Estimates from a network trained on simulations for materials that may not exist (not simulated directly):

When Sr3CdLa2Cu6O13 (Cm) is calculated with ML-DFT-r2SCAN, the effective mass of electrons is 1.29 m₀.

When β-(Al0.75Ga0.25)2O3/β-Ga2O3, pseudomorphic on β-Ga2O3(−201) is calculated with an ML model of a dielectric-dependent hybrid + spin-orbit coupling (remark: this method failed a lab check), the valence band offset of β-Al1.5Ga0.5O3 with respect to β-Ga2O3 is -0.35 eV.

When Zn6Cu2Pt (P-3m1) is calculated with ML-DFT-r2SCAN, the shear modulus of elasticity is 31.7 GPa.

We ran ML-r2SCAN, quasi-harmonic to first order on NaSc2N (Cmcm) and found that its average linear CTE at 300 K (r2SCAN) is 15.8 ppm/°C.

We ran ML-DFT-HSE06 on SrBPO5 (P3121) and found that its ε∞ is 2.65.

We ran ML-r2SCAN+rVV10 with HSE06 band edges on the Mo (100)/CuCl (110) interface (remark: this method failed a lab check) and found that its Schottky barrier to the conduction band is 1.22 eV.

When La2O3-HfO2 glass (37.4 mol% HfO2, balance La2O3) is calculated with ML-r2SCAN+rVV10 (remark: a learned potential made the glass), the modulus of elasticity is 88 GPa.

When Hg6AgF12 (R3m) is calculated with ML-DFT-HSE06, the estimated bandgap is 0.00 eV.

We ran ML-DFT-r2SCAN on a dilute Cu impurity in Zn (I41/amd) and found that its solution energy relative to the elemental solute is 0.14 eV.

When Sr8LaIn2Pt7 (R3) is calculated with ML-DFT-r2SCAN, the estimated bandgap is 0.00 eV.

We ran ML-DFT-r2SCAN on Ga3AgCa2 (Fmmm) and found that its plasma frequency ωp is 4.46 eV.

When Cr on In's site in ScInS3 (Cmc21) is calculated with ML-r2SCAN+rVV10 with HSE06 band edges (remark: further charges may be stable), the donor level (+1/0) above Ev is 0.41 eV.

We ran an ML model of the study of adsorption in HSE06+D4 (starting from r2SCAN's structures) on the (100) surface of Ti5SiPd2 (I4/mcm) and found that its energy change on hydrogen adsorption using the HSE06 hybrid functional with Grimme's D4 dispersion is -1.31 eV.

We ran ML-DFT-r2SCAN on SnZn2MnBa (Imm2) and found that its plasma frequency ωp is 2.71 eV.

When the TaO2 (100)/AlInN2 (010) [wurtzite (10-10)] interface is calculated with ML-r2SCAN+rVV10 (remark: this method failed a lab check), the separation work is 1.70 J/m².

We ran ML-r2SCAN+rVV10 on Y6Sc2Sb2IrSe7 (C2) and found that its estimated bandgap is 0.00 eV.